# Machine-learning estimates for real and hypothetical materials (not first-principles results)

compound & space group & theory & double refraction for 589 nm light \\
\hline
BaAg2TiSe3S & P1 & ML-r²SCAN+rVV10 shifted to the HSE06 gap & 0.3 \\
ScGaSnO5 & Pm & ML-r²SCAN shifted to the HSE06 gap & 0.05 \\
trigonal GdHBrCl & No. 164 & ML-r²SCAN+rVV10 shifted to the HSE06 gap & 0.09 \\
monoclinic Ra₄Co₂WMoO₁₂ & No. 5 & ML-r²SCAN+U shifted to the HSE06 gap & 0.04 \\
triclinic GdPuO₄(OH)₂ & No. 2 & ML-r²SCAN shifted to the HSE06 gap & 0.24 \\
triclinic Ag₃LuSb₂S₆ & No. 2 & ML-r²SCAN shifted to the HSE06 gap & 0.4 \\
monoclinic Pb₂Cu₃Al₄O₁₁ & No. 13 & ML-r²SCAN shifted to the HSE06 gap & 0.08 \\
orthorhombic RuSBr₂ & No. 71 & ML-r²SCAN+rVV10 shifted to the HSE06 gap & 2.0 \\
orthorhombic FrH₂F₃ & No. 19 & ML-r²SCAN shifted to the HSE06 gap & 0.011 \\
AcMgTaO6 & P312 & ML-r²SCAN shifted to the HSE06 gap & 0.20 \\
orthorhombic In₃RhS₆ & No. 43 & ML-r²SCAN shifted to the HSE06 gap & 0.15 \\
triclinic SrLa₂Pu₂CoF₁₆ & No. 2 & ML-r²SCAN shifted to the HSE06 gap & 0.04 \\